# Properties predicted by machine learning for materials that may not exist

Calculations on InS5Sr2Y (Cmc2_1) with ML-DFT (r2SCAN) (remark: without LO-TO splitting) yield a highest optical phonon frequency at Γ of 361 cm⁻¹. Calculations on BaLuO9Si2Ta (C2/c) with ML-hybrid DFT (HSE06) (remark: without LO-TO splitting) yield a highest optical phonon frequency at Γ of 1069 cm⁻¹.